| crystal | space group | system | method | remark | result |
|---|---|---|---|---|---|
| Ba2Ca7F18 (barium calcium fluoride) | P-1 | - | ML-r2SCAN+SOC | - | valence-band spin splitting Δv 0.00 meV |
| MnTeS4 | P2/m | - | ML-r²SCAN | - | C44 10.7 GPa |
| C14H19ClO(001) surface | P2_1/m | from the bulk band edges | ML-HSE06 | - | electron affinity (EA) 1.43 eV |
| TeTiS2 | P-3m1 | - | ML-r²SCAN | - | unscreened free-carrier plasma energy ħω_p 4.12 eV |
| Zr2NbIn intermetallic | P4/mmm | - | ML-r²SCAN | - | C12 98 GPa |
| Rb4ScY3S8 (rubidium scandium yttrium sulfide) | R3m | - | ML-r2SCAN shifted to the HSE06 gap | - | threshold energy for direct absorption of 1 per micrometer 3.58 eV |
| PdCo5Cd6 intermetallic | Immm | - | ML-r²SCAN | - | average imaginary part of the interband relative permittivity (800–2500 nm) 32.7 |
| U3Ca3Sr2Ba4O18 | P-1 | - | ML-r²SCAN | - | highest lattice vibrational frequency 746 cm⁻¹ |
| C16H6Cl2N4 | P2_1/c | - | ML-r2SCAN+rVV10 | - | m*_DOS (electrons) 5.5 m0 |
| CaRhAl4 intermetallic | P6/mmm | - | ML-r²SCAN | probably metallic, and in good metals electrons carry most of the heat | κL,min 1.09 W m⁻¹ K⁻¹ |
| GaNaGeSe4 | I-4 | - | ML-r2SCAN+rVV10 | - | cohesive energy Ec including the spin-orbit interaction 3.32 eV/atom |
| ZrTe (11-20) [P-6m2] on top of Nb2O5 (111) [C2/c] | - | - | ML-r2SCAN+rVV10 | - | interfacial dipole -0.85 eV |